Learned estimates of DFT results for real and hypothetical materials.

Compound & Space group & Functional & Result \\
\hline
Sn in Co at 500 K & - & ML-r2SCAN & grain-boundary segregation free energy ΔG$_{seg}$ -0.65 eV \\
Rb2Ni2TeO6 & C2/m & ML-r2SCAN+U & hole effective mass 11.7 m₀ \\